Estimated by a model fitted to DFT

{"formula": "β-Si3N4", "sg": "P63/m", "case": "Ba on Si's site next to P on N's site", "xc": "estimated HSE06", "binding energy of the pair in charge state +3 [eV]": 4.01}
{"formula": "wurtzite AlN", "case": "first-neighbour pair formed by an interstitial Li atom and Ga substituting for N", "xc": "surrogate HSE06", "charge-conserving binding energy for Ga_N(+2) + Li_i(+1) → Ga_N–Li_i(+3) [eV]": -0.45}